Estimates for ideal, clean interfaces

Calculations on Pt$_{2}$Ge (10-10) covered by Mo$_{5}$Si$_{3}$ (110) with estimated r2SCAN+rVV10 yield an ideal work of separation (W$_{sep}$) of 4.03 J/m². With estimated r2SCAN+rVV10, we obtain for ScTaO$_{4}$ (010) covered by Sb$_{2}$TeSe$_{2}$ (0001) an ideal work of separation (W$_{sep}$) of 0.34 J/m². Calculations on the W$_{2}$C (101)–Rh (111) interface with estimated r2SCAN+rVV10 (remark: this method has passed no lab check, and failed one on pairs that react) yield a separation work of 4.86 J/m². With estimated r2SCAN+rVV10, we obtain for the MoSi-terminated Mo$_{3}$Si (001)–AgMg (110) interface (remark: this method has passed no lab check, and failed one on pairs that react) a separation work of 2.51 J/m². With estimated r2SCAN+rVV10, we obtain for Pd (100) covered by NiSb (10-11) an ideal work of separation (W$_{sep}$) of 3.49 J/m². With estimated r2SCAN+rVV10, we obtain for the TaN-terminated ε-TaN-structured TaN (11−21)–Fe (110) interface (remark: this method has passed no lab check, and failed one on pairs that react) a separation work of 3.46 J/m². Calculations on ZnGeN$_{2}$ (100) covered by Ta$_{2}$C (0001) with estimated r2SCAN+rVV10 (remark: this method failed a lab check: work of separation) yield an ideal work of separation (W$_{sep}$) of 4.09 J/m². Calculations on PbClF (001) covered by Sb$_{2}$Se$_{3}$ (101) with estimated r2SCAN+rVV10 yield an ideal work of separation (W$_{sep}$) of 0.22 J/m². With estimated r2SCAN+rVV10, we obtain for Cmcm AgCuS(010) on P21/c Ca3WO6(001) an ideal work of separation (W$_{sep}$) of 0.86 J/m². Calculations on BeO (0001)B covered by Ti$_{2}$AlC (0001) with estimated r2SCAN+rVV10 (remark: this method failed a lab check: work of separation) yield an ideal work of separation (W$_{sep}$) of 2.85 J/m². With estimated r2SCAN+rVV10, we obtain for Be (10-11) covered by AuSn (0001) an ideal work of separation (W$_{sep}$) of 2.63 J/m². Calculations on Ba$_{3}$GeO (010) covered by Mn$_{2}$Au (001) with estimated r2SCAN+rVV10 (remark: this method failed a lab check: work of separation) yield an ideal work of separation (W$_{sep}$) of 1.12 J/m². Calculations on Fm-3m LaBi(100) on I4/mcm Ba3SiO5(001) with estimated r2SCAN+rVV10 (remark: this method failed a lab check: work of separation) yield an ideal work of separation (W$_{sep}$) of 0.73 J/m². Calculations on WO$_{3}$ (001) covered by AlGaN$_{2}$ (100) [wurtzite (11-20)] with estimated r2SCAN+rVV10 yield an ideal work of separation (W$_{sep}$) of 1.11 J/m². With estimated r2SCAN+rVV10, we obtain for the SnO$_{2}$ (110)–Zn (0001) interface (remark: this method failed a lab check: a work of adhesion's change between two substrates) a separation work of 1.25 J/m². With estimated r2SCAN+rVV10, we obtain for Zr$_{2}$Se (010) covered by Cu (110) an ideal work of separation (W$_{sep}$) of 2.82 J/m².